manganese aluminum germanide (I4mm), Ge diffusion via vacancies, path: the easiest by ML-HSE06 on a learned potential's paths → E_mig 0.9 eV
scandium niobate (C2/m), O diffusion via vacancies, ion charge: -2, path: the easiest by ML-r2SCAN on a learned potential's paths → E_mig 0.7 eV
ZnRh7As2 (I4/mmm), Rh diffusion via vacancies, path: the easiest by ML-r2SCAN on a learned potential's paths → E_mig 1.6 eV
InRuO4 (Cmmm), In migration by the vacancy mechanism, charge: 2, path: the easiest by ML-HSE06 on a learned potential's paths → E_mig 1.6 eV
Y6CrGe (Pm), Ge migration by the interstitial mechanism, path: the easiest by ML-r2SCAN on a learned potential's paths → E_mig 1.0 eV
germanium carbide (Pmma), Ge diffusion via vacancies, path: the easiest by ML-r2SCAN on a learned potential's paths → E_mig 1.3 eV
ZrFeO3 (P4mm), Zr migration by the interstitial mechanism, charge: 2, path: the easiest by ML-r2SCAN on a learned potential's paths → E_mig 1.8 eV
Cr2GdCsO8 (P-3m1), O diffusion via vacancies, ion charge: -2, path: the easiest by ML-r2SCAN on a learned potential's paths → E_mig 0.7 eV
Nb3S5 (P4_2/n), S diffusion via vacancies, path: the easiest by ML-r2SCAN on a learned potential's paths → E_mig 1.6 eV
Ni20Co7Sc14Er4C11 (P4/mmm), Sc diffusion via vacancies, path: the easiest by ML-r2SCAN on a learned potential's paths → E_mig 1.5 eV
copper germanium sulfide (Cmc2_1), Cu diffusion via vacancies, ion charge: 1, path: the easiest by ML-r2SCAN on a learned potential's paths → E_mig 0.8 eV
CrMgY2O6 (P-1), Mg hopping between interstitial positions, ion charge: 2, path: the easiest by ML-r2SCAN on a learned potential's paths → E_mig 0.5 eV
AgVPCSe6 (P-1), Ag hopping between interstitial positions, ion charge: 1, path: the easiest by ML-r2SCAN+rVV10 on a learned potential's paths → E_mig 0.3 eV
aluminum antimonide (Pbca), Sb hopping between interstitial positions, path: the easiest by ML-r2SCAN+rVV10 on a learned potential's paths → E_mig 0.4 eV
Li8SbP7O24 (P1), Li diffusion via vacancies, ion charge: 1, path: the easiest by ML-HSE06 on a learned potential's paths → E_mig 0.8 eV
MoFeO3 (Pm-3m), O hopping between interstitial positions, path: the easiest by ML-r2SCAN on a learned potential's paths → E_mig 0.7 eV
nickel germanide (Pnma), Ge hopping between interstitial positions, path: the easiest by ML-r2SCAN on a learned potential's paths → E_mig 0.4 eV
Zr5Se6 (P-3m1), Se diffusion via vacancies, path: the easiest by ML-r2SCAN+rVV10 on a learned potential's paths → E_mig 1.9 eV
SrAl2O7B2 (R-3c), Sr diffusion via vacancies, ion charge: 2, path: the easiest by ML-HSE06 on a learned potential's paths → E_mig 3.1 eV
K2HgTe2 (Fdd2), K migration by the vacancy mechanism, charge: 1, path: the easiest by ML-HSE06 on a learned potential's paths → E_mig 0.3 eV
BiAl2Ac2 (C2/m), Ac diffusion via vacancies, path: the easiest by ML-r2SCAN on a learned potential's paths → E_mig 1.4 eV
La2NiGe3 (Fmmm), Ni migration by the interstitial mechanism, path: the easiest by ML-r2SCAN on a learned potential's paths → E_mig 0.8 eV
Sn3Sc (Cmcm), Sn diffusion via vacancies, path: the easiest by ML-r2SCAN on a learned potential's paths → E_mig 0.3 eV
sodium antimonide (P6_3/mmc), Sb hopping between interstitial positions, ion charge: 2, path: the easiest by ML-HSE06 on a learned potential's paths → E_mig 0.6 eV
La2ZnO4 (Pnma), Zn diffusion via vacancies, ion charge: 2, path: the easiest by ML-r2SCAN on a learned potential's paths → E_mig 1.2 eV
Rh4Ru7FeIn3Hf3 (Pm-3), Rh diffusion via vacancies, path: the easiest by ML-r2SCAN on a learned potential's paths → E_mig 2.6 eV
K3AlAs2 (P-1), Al migration by the vacancy mechanism, charge: 3, path: the easiest by ML-HSE06 on a learned potential's paths → E_mig 1.2 eV
Hf6CuIn2 (P-62m), Hf migration by the vacancy mechanism, path: the easiest by ML-r2SCAN on a learned potential's paths → E_mig 1.2 eV
Ra2SiO4 (P2_13), Si diffusion via vacancies, ion charge: 2, path: the easiest by ML-HSE06 on a learned potential's paths → E_mig 2.2 eV
Sc4LaS6 (Cmcm), S diffusion via vacancies, path: the easiest by ML-r2SCAN on a learned potential's paths → E_mig 1.9 eV
Sn4As3Se (I4/mmm), Se diffusion via vacancies, path: the easiest by ML-r2SCAN on a learned potential's paths → E_mig 1.6 eV
ordered LaTa0.5Nb0.5 (Cmc2_1), La diffusion via vacancies, path: the easiest by ML-r2SCAN on a learned potential's paths → E_mig 0.5 eV